Estimates, from a fitted model

Columns: ML-estimated out-of-plane lattice constant [nm]; ML-estimated Debye θ [kelvin]; ML-estimated bulk modulus [GPa]; ML-estimated formation enthalpy [eV/atom]; ML-estimated volume per atom [Å³]
P-6 Nd2Mn3Cu9P6.79As0.21: 0.3482 338 110 -0.55 14.71
P4/mmm NdY2BrO4: 1.153 344 82 -3.62 17.10
P42/mnm Cs3PdH3: 0.851 127 11.3 -0.32 29.0
P42/nmc BiCl: 1.077 121 22.2 -0.65 30.5
P63/mmc V2P0.93S0.07C: 1.139 725 222 -0.74 11.14
I-42d CdSnAs1.75P0.25: 1.526 230 59 -0.16 27.4
I41/amd MnCu2O2: 0.976 313 103 -1.15 12.18
R3m Ge0.2Sn0.8S: 1.426 224 35.8 -0.49 24.1
I4mm CaGe3Ni: 1.078 313 81 -0.46 18.25
R-3m Bi2As2Se3: 3.937 184 49.5 -0.22 26.2
I-4 ZnCdSn2As4: 1.212 253 59 -0.20 26.4
I4mm GdCoSi3: 1.024 432 117 -0.65 15.89
P63 La3MnInS7: 0.634 263 59 -1.90 23.5
P6/mmm K0.94Na0.06As4O6Br: 0.888 248 24.9 -1.46 17.84
P63/mmc GdZr2Sn: 0.898 250 77 -0.59 24.5
I4mm Ba4SbPO: 1.936 193 38.3 -1.66 33.5
R-3m K2FeCoO4: 1.403 374 76 -1.66 14.79
P-3m1 DyVZnP2: 0.997 351 96 -1.04 17.51
I4/mmm Ti4Si7Br4: 1.594 352 49.4 -0.74 18.70
P63/mmc Y2PdAl3: 0.720 377 92 -0.74 19.80
R-3 Te4Mo2.9Cl0.1: 1.260 156 38.7 -0.31 25.0
P4/nmm TbCoPO: 0.893 381 125 -2.11 14.68
R-3 ReTe2F12: 1.156 185 18.3 -2.08 15.20
I-4 CsNdSe2O8: 1.325 276 47.4 -1.80 16.10